Machine-learning estimates, not calculations

ML-predicted r2SCAN+rVV10 run on orthorhombic NdGaO3(001) covered by cubic Cu3VSe4(110) finished: interfacial work of separation = 1 J/m2
ML-predicted r2SCAN+rVV10 run on Pt(111) on TiSi2(010) (C49 structure) (remark: this method has passed no lab check, and failed one on pairs that react) finished: interfacial work of separation = 4.88 J/m2
ML-predicted r2SCAN+rVV10 run on trigonal CdAs2O6(10-11) covered by tetragonal MoO2(100) (remark: this method failed a lab check: work of separation) finished: interfacial work of separation = 0.26 J/m2
ML-predicted r2SCAN+rVV10 run on Im-3m Ta(110) on R-3m KTbS2(0001) (remark: this method failed a lab check: work of separation) finished: interfacial work of separation = 0.33 J/m2
ML-predicted r2SCAN+rVV10 run on rhombohedral CaPtF6(01-12) covered by orthorhombic BiTaO4(010) finished: interfacial work of separation = 0.27 J/m2
ML-predicted r2SCAN+rVV10 run on Cu(001)/Si-terminated W5Si3-structured Mo5Si3(110) interface (remark: this method has passed no lab check, and failed one on pairs that react) finished: interfacial work of separation = 3.18 J/m2
ML-predicted r2SCAN+rVV10 run on hexagonal BeO(0001)A covered by trigonal MgCl2(0001) finished: interfacial work of separation = 0.28 J/m2
ML-predicted r2SCAN+rVV10 run on Ni(001)/thortveitite-structured Y2Si2O7(110) interface (remark: this method failed a lab check: a work of adhesion's change between two substrates) finished: interfacial work of separation = 1.36 J/m2
ML-predicted r2SCAN+rVV10 run on tetragonal Nb4N5(001) covered by tetragonal FePt(100) finished: interfacial work of separation = 2.82 J/m2
ML-predicted r2SCAN+rVV10 run on monoclinic Te2O5(001) covered by tetragonal Pt2Si(101) (remark: this method failed a lab check: work of separation) finished: interfacial work of separation = 0.91 J/m2
ML-predicted r2SCAN+rVV10 run on trigonal Hf2N2S(0001) covered by rhombohedral PtCoO2(01-12) (remark: this method failed a lab check: work of separation) finished: interfacial work of separation = 2.08 J/m2
ML-predicted r2SCAN+rVV10 run on orthorhombic Nb3B4(001) covered by hexagonal ScB2(0001) finished: interfacial work of separation = 5.53 J/m2